# Surrogate-model predictions (not calculations)

With ML-r2SCAN+rVV10, we obtain for the (-212) surface of Ag1 Eu1 I8 K2 Rh1 [P-1, no. 2] an ionization potential of 5.18 eV. Calculations on the (100) surface of Bi2 Cu1 Ni1 O5 [C2/c, no. 15] with ML-r2SCAN+U yield an ionization potential of 4.85 eV. With ML-r²SCAN, we obtain for the (100) surface of N2 Si1 Zn1 [P4_12_12, no. 92] an ionization potential of 5.56 eV. With ML-r2SCAN+rVV10, we obtain for the (100) surface of O34 Pd2 Ti8 Zr7 [C2, no. 5] an ionization potential of 7.24 eV. Calculations on the (31-1) surface of C2 Gd1 O6 Tl1 [C2/c, no. 15] with ML-r2SCAN+rVV10 yield an ionization potential of 6.48 eV. With ML-r²SCAN, we obtain for the (2-1-16) surface of Na2 O6 Si1 Te1 [R3, no. 146] an ionization potential of 5.62 eV. With ML-r²SCAN, we obtain for the (0001) surface of RaSr3GdReO15 [P-31c] an ionization potential of 5.32 eV. With ML-r²SCAN, we obtain for the (130) surface of Ca1 O3 Si1 [Cmcm, no. 63] an ionization potential of 4.96 eV. Calculations on the (010) surface of Ca2 Ga1 Sc1 Se5 [Cmc2_1, no. 36] with ML-r2SCAN+rVV10 yield an ionization potential of 5.73 eV. Calculations on the (111) surface of Ge1 Sr2 [Fm-3m, no. 225] with ML-r²SCAN yield an ionization potential of 2.44 eV. With ML-r²SCAN, we obtain for the (20-1) surface of K2 O6 Pd2 Zn1 [C2/m, no. 12] an ionization potential of 3.54 eV. With ML-r²SCAN, we obtain for the (111) surface of Al8 B8 Ba7 O32 Sr1 [P-1, no. 2] an ionization potential of 5.04 eV. With ML-r2SCAN+rVV10, we obtain for the (001) surface of H1 In1 S1 [C2/m, no. 12] an ionization potential of 6.22 eV. With ML-r²SCAN, we obtain for the (110) surface of Gd2 O5 Ti1 [Cmc2_1, no. 36] an ionization potential of 5.82 eV. With ML-r²SCAN, we obtain for the (110) surface of Au2 Ba1 Se4 Sn1 [P422, no. 89] an ionization potential of 4.89 eV. With ML-r2SCAN+rVV10, we obtain for the (001) surface of Al2 Mg1 Te4 [Amm2, no. 38] an ionization potential of 4.93 eV. With ML-r²SCAN, we obtain for the (101) surface of Br4 Cs2 Se1 [I4/mmm, no. 139] an ionization potential of 5.40 eV. With ML-r²SCAN, we obtain for the (100) surface of Al1 B1 O3 [C2/c, no. 15] an ionization potential of 6.76 eV. Calculations on the (001) surface of Ag1 Ba1 Sc1 Se3 [Cmcm, no. 63] with ML-r²SCAN yield an ionization potential of 4.72 eV. Calculations on the (10-1) surface of Ba2 Br1 F7 Zn2 [P2_1/m, no. 11] with ML-r²SCAN yield an ionization potential of 6.46 eV. With ML-r2SCAN+rVV10, we obtain for the (11-20) surface of As5 Ga1 In4 [R3m, no. 160] an ionization potential of 5.11 eV. Calculations on the (010) surface of H2 O2 Zn1 [P2_12_12_1, no. 19] with ML-r²SCAN yield an ionization potential of 6.55 eV. Calculations on the (20-1) surface of Bi2 O1 S2 [C2/m, no. 12] with ML-r2SCAN+D4 yield an ionization potential of 5.37 eV. Calculations on the (100) surface of Ca1 O3 Zn2 [Cmc2_1, no. 36] with ML-r²SCAN yield an ionization potential of 5.20 eV. Calculations on the (110) surface of C4 Li2 Mg1 Si3 [I-42d, no. 122] with ML-r²SCAN yield an ionization potential of 4.18 eV. With ML-r2SCAN+rVV10, we obtain for the (100) surface of Ca1 Cl4 Sn1 [C2/m, no. 12] an ionization potential of 6.88 eV. Calculations on the (001) surface of Ag1 Al1 N2 S6 [C2, no. 5] with ML-r2SCAN+rVV10 yield an ionization potential of 5.81 eV. With ML-r2SCAN+rVV10, we obtain for the (130) surface of Rb2Ti3F14 [P42/n] an ionization potential of 9.51 eV. Calculations on the (101) surface of Br2 F1 Rb1 [P4/mmm, no. 123] with ML-r2SCAN+rVV10 yield an ionization potential of 6.13 eV. With ML-r²SCAN, we obtain for the (10-1) surface of O6 Tc1 Zr2 [C2/m, no. 12] an ionization potential of 5.67 eV. With ML-r²SCAN, we obtain for the (001) surface of Mo3 O12 Sc2 [P-42_1m, no. 113] an ionization potential of 8.75 eV. Calculations on the (10-11) surface of As1 O1 P1 [R32, no. 155] with ML-r²SCAN yield an ionization potential of 5.79 eV.